Surrogate-model predictions (not first-principles results):

Formula, Symmetry, Functional, Lowest photon energy with direct absorption coefficient α_dir ≥ 10 μm⁻¹ [eV]
FeSrKF₆, No. 19, ML-r2SCAN+U shifted to the HSE06 gap, 6.59
GdPr2N3, P-3m1, ML-r2SCAN shifted to the HSE06 gap, 1.44
PuLa₆O₁₂, No. 148, ML-r2SCAN shifted to the HSE06 gap+SOC, 4.59
LaLi₂RbH₆, No. 146, ML-r2SCAN shifted to the HSE06 gap, 4.40
Sn₂Ca₄Po₃₀Te₉, No. 4, ML-r2SCAN shifted to the HSE06 gap, 1.16
CrC5O15, Pc, ML-r2SCAN+U+rVV10 shifted to the HSE06 gap, 1.63
Hg₂LaBa₂F₁₁, No. 145, ML-r2SCAN+U shifted to the HSE06 gap, 6.24
KRbHgH4, Pnma, ML-r2SCAN shifted to the HSE06 gap, 4.70
FeZr₂O₁₀, No. 2, ML-r2SCAN+rVV10 shifted to the HSE06 gap, 3.32
Rb₃GeCl₅, No. 62, ML-r2SCAN+rVV10 shifted to the HSE06 gap, 5.11
Tl₃K₅Sb₂Br₁₈, No. 2, ML-r2SCAN+rVV10 shifted to the HSE06 gap, 2.28
Cu2Pb3W(PO4)6, P1, ML-r2SCAN+U shifted to the HSE06 gap, 3.63
Na2Ni3(AsO4)2(OH)2, C2/m, ML-r2SCAN+U shifted to the HSE06 gap, 5.86
ScFeCa₃O₆, No. 111, ML-r2SCAN+U shifted to the HSE06 gap, 4.47
Ni2Sb2O7, Imma, ML-r2SCAN shifted to the HSE06 gap, 4.51
ordered Mg₀.₇₅Hg₀.₂₅S, No. 215, ML-r2SCAN+rVV10 shifted to the HSE06 gap, 3.88
RbLiThTe3, Cmcm, ML-r2SCAN+rVV10 shifted to the HSE06 gap, 2.82
SmNaO₂, No. 14, ML-r2SCAN shifted to the HSE06 gap, 5.89
Zn2BeTe3, Cmc21, ML-r2SCAN+rVV10 shifted to the HSE06 gap, 3.62
C₁₀F₁₄CdBr₈O₂, No. 2, ML-r2SCAN+rVV10 shifted to the HSE06 gap, 5.46
Ba₂C₃, No. 12, ML-r2SCAN+rVV10 shifted to the HSE06 gap, 1.94
NbLu₃O₇, No. 62, ML-r2SCAN shifted to the HSE06 gap, 5.14
Sc₂Tl₄Te₅, No. 157, ML-r2SCAN+rVV10 shifted to the HSE06 gap, 2.04
Cu₄Ti₄SrBa₃S₁₂, No. 46, ML-r2SCAN shifted to the HSE06 gap, 1.52